Estimates, from a fitted model

ML-estimated electron effective mass [m_e]:
CuHfH<sub>2</sub>O<sub>4</sub>: 9
Ag<sub>3</sub>Ga<sub>5</sub>S<sub>9</sub>: 0.21
Pt0.9215Ni0.0485S2: 0.38
MnBi<sub>4</sub>O<sub>7</sub>: 0.59
AlGaCu3O6: 3.1
MgAl2Se4: 0.32
Ga<sub>3</sub>InPb<sub>2</sub>O<sub>8</sub>: 0.78
InAsS<sub>4</sub>: 0.73
PrC12Br3Cl12: 3.4
Sr<sub>1.84</sub>Pb<sub>0.16</sub>PF (R-3m): 0.49
EuH<sub>2</sub>Si<sub>2</sub>O<sub>6</sub>: 1.2
InGaCu<sub>2</sub>O<sub>5</sub> (P6<sub>3</sub>/mmc): 0.52
NaLa<sub>3</sub>I<sub>9</sub>Cl: 2.5
Ca<sub>3</sub>Y<sub>2</sub>Be<sub>6</sub>Mo<sub>2</sub>N<sub>12</sub>: 1.7
Si<sub>2</sub>PrBe<sub>2</sub>As<sub>5</sub>: 0.44
K<sub>6</sub>SrS<sub>4</sub>: 0.39